# Estimates from a network trained on simulations for materials that may not exist (not simulated directly)

A bismuth-for-silicon substitution (BiSi) in Y2Si4CN6 (P21/c) was studied in ML-r2SCAN, against HSE06's band edges, where its energy separation between the deepest defect level and the nearest band edge equals 1.83 eV.
Within ML-r2SCAN+rVV10, against HSE06's band edges, a titanium-for-tungsten substitution (TiW) in tungsten disulfide (WS2) (P63/mmc) is found to have an energy separation between the deepest defect level and the nearest band edge of 0.491 eV.
A silver-for-zinc substitution (AgZn) in Zn4As2Se (I-42d) was studied in ML-r2SCAN+rVV10, against HSE06's band edges, where its energy separation between the deepest defect level and the nearest band edge equals 0.423 eV.
The hydrogen interstitial (H_i) in AlNbO3 (P-6m2) was studied in ML-r2SCAN, against HSE06's band edges, where its energy separation between the deepest defect level and the nearest band edge equals 0.91 eV.
Within ML-r2SCAN+rVV10, against HSE06's band edges, the cobalt interstitial (Co_i) in CsRbCdSiSe4 (Pca21) is found to have an energy separation between the deepest defect level and the nearest band edge of 1.06 eV.
Within ML-r2SCAN, against HSE06's band edges, the aluminum interstitial (Al_i) in Sr4Sn4O11 (P1) is found to have an energy separation between the deepest defect level and the nearest band edge of 0.74 eV.
Within ML-r2SCAN+rVV10, against HSE06's band edges, a copper-for-mercury substitution (CuHg) in mercury sulfide (HgS) (P3221) is found to have an energy separation between the deepest defect level and the nearest band edge of 1.03 eV.
Within ML-r2SCAN, against HSE06's band edges, the hydrogen interstitial (H_i) in U2O3Cl4 (C2/m) is found to have an energy separation between the deepest defect level and the nearest band edge of 1.05 eV.
A lithium-for-potassium substitution (LiK) in K2NiS2 (Immm) was studied in ML-r2SCAN, against HSE06's band edges, where its energy separation between the deepest defect level and the nearest band edge equals 0.51 eV.
Within ML-r2SCAN, against HSE06's band edges, Sn on Bi's site in Bi2Mo3O12 (P21/c) is found to have an energy separation between the deepest defect level and the nearest band edge of 1.52 eV.
A zinc-for-gallium substitution (ZnGa) in Ga7S10 (R32) was studied in ML-r2SCAN+rVV10, against HSE06's band edges, where its energy separation between the deepest defect level and the nearest band edge equals 0.98 eV.
Within ML-r2SCAN, against HSE06's band edges, Fe on Co's site in ScTaCo2Sb2 (I-42d) is found to have an energy separation between the deepest defect level and the nearest band edge of 0.49 eV.
An oxygen-for-fluorine substitution (OF) in RbCdSF (P63mc) was studied in ML-r2SCAN+rVV10, against HSE06's band edges, where its energy separation between the deepest defect level and the nearest band edge equals 1.14 eV.
The hydrogen interstitial (H_i) in Na2MgSbBr (P-3m1) was studied in ML-r2SCAN, against HSE06's band edges, where its energy separation between the deepest defect level and the nearest band edge equals 0.60 eV.
An antimony-for-molybdenum substitution (SbMo) in molybdenum dioxide (MoO2) (P63/mmc) was studied in ML-r2SCAN+rVV10, against HSE06's band edges, where its energy separation between the deepest defect level and the nearest band edge equals 0.61 eV.
Within ML-r2SCAN, against HSE06's band edges, the nickel interstitial (Ni_i) in AgAuV2O6 (Cmcm) is found to have an energy separation between the deepest defect level and the nearest band edge of 1.09 eV.
Within ML-r2SCAN, against HSE06's band edges, an arsenic-for-tungsten substitution (AsW) in tungsten dinitride (WN2) (P6422) is found to have an energy separation between the deepest defect level and the nearest band edge of 0.53 eV.
Within ML-r2SCAN, against HSE06's band edges, Zr on Nb's site in CsCu2NbO4 (I4/mcm) is found to have an energy separation between the deepest defect level and the nearest band edge of 1.19 eV.
Within ML-r2SCAN, against HSE06's band edges, an iron-for-silicon substitution (FeSi) in zinc silicate (Zn2SiO4) (I-42d) is found to have an energy separation between the deepest defect level and the nearest band edge of 2.34 eV.
A palladium-for-germanium substitution (PdGe) in K2GeSe2 (P21/c) was studied in ML-r2SCAN+rVV10, against HSE06's band edges, where its energy separation between the deepest defect level and the nearest band edge equals 0.79 eV.
Within ML-r2SCAN+rVV10, against HSE06's band edges, a sodium monovacancy (VNa) in Na8Hf4Zr3GeO20 (Cmc21) is found to have an energy separation between the deepest defect level and the nearest band edge of 1.06 eV.
Be on Al's site in Al2SiTe (I-42d) was studied in ML-r2SCAN, against HSE06's band edges, where its energy separation between the deepest defect level and the nearest band edge equals 0.290 eV.
A sodium-for-lithium substitution (NaLi) in Rb2Li2TeS (P21/m) was studied in ML-r2SCAN, against HSE06's band edges, where its energy separation between the deepest defect level and the nearest band edge equals 0.52 eV.
Within ML-r2SCAN, against HSE06's band edges, an iron-for-tin substitution (FeSn) in ZnIn2SnO6 (R3) is found to have an energy separation between the deepest defect level and the nearest band edge of 1.37 eV.